Surrogate-model predictions for known or invented materials (not simulated directly)

Task: estimate the ML-r2SCAN meta-GGA result for Ir₃Pd₂Pt₂₉Rh₇ (101̄2) (P6₃/mmc, #194).
Answer: WF 5.37 eV

Task: estimate the ML-DFT (PBEsol) result for the (100) surface of La3AlHf2N (Cmcm).
Answer: WF 2.62 eV

Q: What does ML-r2SCAN meta-GGA give for the (001) surface of La4Ni (I4/m)?
A: The WF is 2.82 eV.

Task: estimate the ML-r2SCAN meta-GGA result for SrTi₇Ta₈C₁₆ (021̄) (P1̄, #2).
Answer: WF 3.37 eV

Task: estimate the ML-r2SCAN meta-GGA result for ErCrCoSi₂ (023) (Cmme, #67).
Answer: WF 3.96 eV

Q: What does ML-r2SCAN meta-GGA give for Hf₂ZrAs (113) (Cmcm, #63)?
A: The WF is 3.87 eV.

Q: What does ML-r2SCAN meta-GGA give for Ti₂IrBi (100) (Fm3̄m, #225)?
A: The WF is 3.94 eV.

Q: What does ML-r2SCAN meta-GGA give for Tm₂Y₃S₆ (131) (C2/m, #12)?
A: The WF is 2.48 eV.

Q: What does ML-r2SCAN meta-GGA give for Sr₁₁Ca (103) (P4/mmm, #123)?
A: The WF is 2.67 eV.

Q: What does ML-r2SCAN+rVV10 give for La₆CP₂Se₃ (311̄) (C2/m, #12)?
A: The WF is 2.58 eV.

Q: What does ML-r2SCAN meta-GGA give for the (110) surface of YSc4Zn5 (P4/mmm)?
A: The WF is 3.81 eV.

Task: estimate the ML-r2SCAN meta-GGA result for CsMo₄Y₅ (111) (P4/mmm, #123).
Answer: WF 2.73 eV